According to ML-r2SCAN shifted to the HSE06 gap, ZnCaO(PO₄) (Cmcm, #63) has an index of refraction at 589 nm of 1.71.
At the ML-DFT-r2SCAN level, a neutral vacant Se site (Va_Se) in Er₂GeSe (R3̄m, #166) (remark: 4f moments left out) shows a vacancy-induced change in total magnetic moment of 0.005 μ_B.
According to ML-DFT-r2SCAN, NaHfCdCuS₄ (Cmcm, #63) has a linear pressure coefficient of Eg of -19 meV/GPa.
At the ML-r2SCAN+rVV10 level, a neutral vacant Cu site (Va_Cu) in CuAs₂ (Pbca, #61) shows a vacancy-induced change in total magnetic moment of -0.001 μ_B.
At the ML-DFT-r2SCAN level, CdNb₂O₆ (C2/m, #12) shows a maximum polar-mode LO frequency ωLO of 902 cm-1.
According to ML-DFT-r2SCAN, CaTaAl (P4/nmm, #129) has an ε2 at 3 eV excluding the intraband (Drude) term of 10.4.
According to ML-DFT-r2SCAN, Ga2AlSn (P4/nmm) has a D_calc of 5.78 g/cc.
According to ML-DFT-r2SCAN, Mn₄Ga₃Ni₁₄As₅ (P4₂/mnm, #136) has a D(EF) of 0.430 per eV per atom.